ML estimates for possibly hypothetical materials:

crystal & symmetry & case & functional & tensile surface stress τ averaged over in-plane directions [N/m] \\
\hline
(10-11) K2Zn7 surface & P-3m1, trigonal & - & ML-DFT-r2SCAN & 0.39 \\
Ba2NiF6 & Immm & (013) surface & ML-DFT-r2SCAN & 0.55 \\
(112) Sr5Ga2Bi6 surface & Cmmm, orthorhombic & - & ML-r2SCAN+rVV10 & 0.56 \\
(10-1) HfTi2C3 surface & C2/m, monoclinic & - & ML-DFT-r2SCAN & 3.31 \\
Zr4Au2SnGa & R-3m & (0001) surface & ML-DFT-r2SCAN & 1.81 \\
(101) Ca11W10 surface & I4/mmm, tetragonal & - & ML-r2SCAN+rVV10 & 0.65 \\
(010) Sr6Ba7H26 surface & C2/m, monoclinic & - & ML-DFT-r2SCAN & 0.14 \\
(100) BaNi2 surface & Fd-3m, cubic & - & ML-DFT-r2SCAN & 1.17 \\
(010) Ga10O11 surface & P-1, triclinic & - & ML-r2SCAN+U & 0.20 \\
(010) NiZn5 surface & Cmmm, orthorhombic & - & ML-DFT-r2SCAN & 2.42 \\
(001) scandium niobate surface & P2/c, monoclinic & - & ML-DFT-r2SCAN & 1.08 \\
(010) YCoSi2 surface & Cmcm, orthorhombic & - & ML-DFT-r2SCAN & 0.26 \\
BeZn2Te3 & Cc & (010) surface & ML-r2SCAN+rVV10 & 0.23 \\
La3TlO6 & P2/m & (001) surface & ML-DFT-r2SCAN & 0.62 \\
(10-11) Si3GeO2 surface & R-3m, rhombohedral & - & ML-DFT-r2SCAN & 0.17 \\
(10-16) Nd2LuTi3Sb3O15 surface & P-3c1, trigonal & - & ML-DFT-r2SCAN & 0.48 \\
Rb2Si4O9 & P-62m & (10-12) surface & ML-DFT-r2SCAN & 0.45 \\
(100) HfNiC surface & P2_1/c, monoclinic & - & ML-DFT-r2SCAN & 0.87 \\
(100) Au2PdZn surface & Fm-3m, cubic & - & ML-DFT-r2SCAN & 1.64 \\
(001) CsTlPoBr3Cl3 surface & Pm, monoclinic & - & ML-r2SCAN+rVV10 & 0.02 \\
(101) FeAs2Pb2S8 surface & I-42m, tetragonal & - & ML-DFT-r2SCAN & 0.13 \\
TmEu2O4Br & P4/mmm & (103) surface & ML-DFT-r2SCAN & 0.97 \\
CsLiF2 & C2/c & (100) surface & ML-DFT-r2SCAN & 0.18 \\
(010) cadmium titanate surface & P2/c, monoclinic & - & ML-DFT-r2SCAN & 0.81 \\
(010) EuMn2 surface & Cmmm, orthorhombic & - & ML-DFT-r2SCAN & 0.54 \\
(0001) GdCd2 surface & P6/mmm, hexagonal & - & ML-DFT-r2SCAN & 0.09 \\
(11-21) Sr5V3O13 surface & P6_3/m, hexagonal & - & ML-r2SCAN+U & 0.47 \\
(01-1) SnGeSi2 surface & P-1, triclinic & - & ML-DFT-r2SCAN & 0.47 \\
(0001) indium surface & P6_3/mmc, hexagonal & - & ML-DFT-r2SCAN & 0.73 \\
(10-2) Ca2MgMoO6 surface & P-1, triclinic & - & ML-DFT-r2SCAN & 0.16 \\
(101) HfIrB surface & Pnma, orthorhombic & - & ML-DFT-r2SCAN & 2.32 \\
(10-10) Hf2GeTe2 surface & P6_3/mmc, hexagonal & - & ML-DFT-r2SCAN & 0.58 \\